Surrogate-model predictions

According to ML-estimated r2SCAN+rVV10, cubic Li(110) deposited on cubic Rb2S(110) (remark: this method failed a lab check: work of separation) has a work of separation per unit area of 0.49 J/m^2. At the ML-estimated r2SCAN+rVV10 level, cubic ScPt3(100) deposited on hexagonal PtSb(10-10) shows a work of separation per unit area of 2.49 J/m^2. At the ML-estimated r2SCAN+rVV10 level, orthorhombic NiGe(011) deposited on cubic NbIr3(110) shows a work of separation per unit area of 3.76 J/m^2. At the ML-estimated r2SCAN+rVV10 level, P-3m1 CaMg2As2(0001) on Fm-3m CaF2(110) shows a work of separation per unit area of 1.02 J/m^2. At the ML-estimated r2SCAN+rVV10 level, a Sr(111) coating on shcherbinaite-structured V2O5(001) (remark: this method failed a lab check: a work of adhesion's change between two substrates) shows an interface separation energy of 3.15 J/m^2. At the ML-estimated r2SCAN+rVV10 level, tetragonal Gd2BiO2(001) deposited on cubic La(111) shows a work of separation per unit area of 2.48 J/m^2. At the ML-estimated r2SCAN+rVV10 level, orthorhombic Pt3Ge2(001) deposited on orthorhombic Cu3PSe4(010) (remark: this method failed a lab check: work of separation) shows a work of separation per unit area of 0.81 J/m^2. According to ML-estimated r2SCAN+rVV10, I4/mcm BaTe2(112) on Fm-3m CdO(100) has a work of separation per unit area of 0.78 J/m^2. At the ML-estimated r2SCAN+rVV10 level, hexagonal Os(10-11) deposited on monoclinic AlNbO4(001) (remark: this method failed a lab check: work of separation) shows a work of separation per unit area of 1.51 J/m^2. According to ML-estimated r2SCAN+rVV10, Fm-3m Pd(110) on P63/mmc Sc2O2S(0001) (remark: this method failed a lab check: work of separation) has a work of separation per unit area of 1.22 J/m^2. According to ML-estimated r2SCAN+rVV10, an Au(001) coating on Zr-terminated 211 MAX-structured Zr2SnC(0001) (remark: this method has passed no lab check, and failed one on pairs that react) has an interface separation energy of 4.18 J/m^2. At the ML-estimated r2SCAN+rVV10 level, cubic PrCd(111) deposited on orthorhombic P2O5(100) (remark: this method failed a lab check: work of separation) shows a work of separation per unit area of 1.02 J/m^2. At the ML-estimated r2SCAN+rVV10 level, hexagonal Co(10-11) deposited on rhombohedral Ni3C(10-14) shows a work of separation per unit area of 4.14 J/m^2. According to ML-estimated r2SCAN+rVV10, tetragonal NbPd3(001) deposited on hexagonal LaCu2(0001) has a work of separation per unit area of 3.45 J/m^2. At the ML-estimated r2SCAN+rVV10 level, cubic TiNiSn(110) deposited on monoclinic As2Se3(010) shows a work of separation per unit area of 1.58 J/m^2. According to ML-estimated r2SCAN+rVV10, Pm-3m HoHg(110) on R-3m KYS2(10-14) (remark: this method failed a lab check: work of separation) has a work of separation per unit area of 0.98 J/m^2. At the ML-estimated r2SCAN+rVV10 level, a Nb(110) coating on Al-terminated 312 MAX-structured Ti3AlC2(0001) (remark: this method has passed no lab check, and failed one on pairs that react) shows an interface separation energy of 3.93 J/m^2. At the ML-estimated r2SCAN+rVV10 level, cubic YP(100) deposited on orthorhombic NiGe(101) shows a work of separation per unit area of 2.06 J/m^2. According to ML-estimated r2SCAN+rVV10, hexagonal LiPd(10-10) deposited on cubic NbFeSb(100) (remark: this method failed a lab check: work of separation) has a work of separation per unit area of 2.8 J/m^2. At the ML-estimated r2SCAN+rVV10 level, Pm-3m NdB6(111) on P63/mmc Zr3Al3C5(0001) shows a work of separation per unit area of 2.33 J/m^2. At the ML-estimated r2SCAN+rVV10 level, cubic LaMg2(111) deposited on hexagonal Ta2AlC(0001) shows a work of separation per unit area of 3.41 J/m^2. According to ML-estimated r2SCAN+rVV10, TaN(10-10) (P-62m) deposited on tetragonal CoPt(100) has a work of separation per unit area of 4.27 J/m^2. At the ML-estimated r2SCAN+rVV10 level, Pbcn W2C(101) on P63/mmc Sm(0001) shows a work of separation per unit area of 3.89 J/m^2. According to ML-estimated r2SCAN+rVV10, Cmcm BaPd(010) on R-3m Bi2Te2S(0001) (remark: this method failed a lab check: work of separation) has a work of separation per unit area of 0.79 J/m^2. At the ML-estimated r2SCAN+rVV10 level, monoclinic CuAl(11-2) deposited on hexagonal Tm(10-11) shows a work of separation per unit area of 3 J/m^2. At the ML-estimated r2SCAN+rVV10 level, hexagonal Pd2Si(0001) deposited on rhombohedral YI3(0001) (remark: this method failed a lab check: work of separation) shows a work of separation per unit area of 0.46 J/m^2. According to ML-estimated r2SCAN+rVV10, cubic LuIr2(100) deposited on cubic Si(100) (remark: this method failed a lab check: work of separation) has a work of separation per unit area of 4.92 J/m^2. According to ML-estimated r2SCAN+rVV10, hexagonal YSi2(10-10) deposited on cubic ScRh3(110) has a work of separation per unit area of 4.52 J/m^2. According to ML-estimated r2SCAN+rVV10, trigonal PtSe2(0001) deposited on cubic Cr(111) has a work of separation per unit area of 1.95 J/m^2. According to ML-estimated r2SCAN+rVV10, cubic HfN(100) deposited on tetragonal ZrH2(101) has a work of separation per unit area of 1.67 J/m^2. At the ML-estimated r2SCAN+rVV10 level, orthorhombic Cu2SnTe3(101) deposited on monoclinic TaTe2(20-1) shows a work of separation per unit area of 0.45 J/m^2. At the ML-estimated r2SCAN+rVV10 level, cubic Fe4N(110) deposited on cubic NdCd(100) shows a work of separation per unit area of 3.36 J/m^2.